Surrogate-model predictions for known or invented materials (not simulated directly):

[ML-DFT-r2SCAN] monoclinic As8 Ba9 Mo3 P4 in P2/c: mh = 1.8 m0
[ML-r²SCAN+rVV10] amorphous Ge41Pb45Se14 (remark: a learned potential made the glass): gravimetric density = 7.2 g/cm³
[ML-r²SCAN+rVV10] monoclinic Ac2 K3 Te6 Y1 in C2/m: formation energy = -1.7 eV/atom
[ML-DD-r²SCANH with spin-orbit coupling] trigonal Pt1 S4 Ti1 in P3m1: estimated band gap Eg = 0.9 eV
[ML-G0W0 with spin-orbit coupling] Ba2ScPO6 in Fm-3m: estimated band gap Eg = 5.8 eV
[ML-r²SCAN+rVV10] amorphous Si74Al23P3 oxide (remark: a learned potential made the glass): gravimetric density = 2.3 g/cm³
[ML-r²SCAN+rVV10] trigonal Al1 O6 Te1 Y1 in P-31c: me* = 0.7 m0
[ML-r²SCAN+rVV10] K-terminated KMgF3(001) with a CuPd(110) overlayer (remark: this method failed a lab check): interface separation energy = 0.4 J/m^2
[ML-r²SCAN+rVV10] melt-quenched amorphous Ti-Sr-O (cation ratio Ti:Sr = 64:36) (remark: a learned potential made the glass): elastic modulus = 84 GPa
[ML-DFT-r2SCAN] trigonal As2 Ba1 O8 Zr1 in P-3, at T = 300 K: kL (no isotope scattering) = 1.1 W/(m·K)
[ML-DFT-r2SCAN] triclinic Ba18 Ca10 In5 Ir3 Pt2 Sn12 in P-1: formation energy = -0.7 eV/atom
[an ML model of the study of a defect (r²SCAN, against HSE06's band edges)] trigonal Ba1 Bi2 O6 in P-31m, Au interstitial defect (remark: further charges may be stable): mid-gap defect formation energy in the most favourable chemical-potential limit = 0.5 eV
[ML-DFT-r2SCAN] monoclinic In2 Pb1 S4 in C2/m: me* = 0.4 m0
[ML-DFT-r2SCAN] melt-quenched amorphous Mg39.5Al16.1O5.8N38.6 (remark: a learned potential made the glass): zero-frequency dielectric constant = 11
[ML-DFT-r2SCAN] orthorhombic Ba1 P4 Pd2 in Fddd: shear elastic modulus = 39 GPa
[ML-r²SCAN+rVV10 with HSE06 band edges] orthorhombic Bi1 P1 S4 in Ibca, F-on-S substitution, Δμ at the growth limit of lowest defect ΔHf (remark: further charges may be stable): formation energy with the Fermi level at midgap = 0.0 eV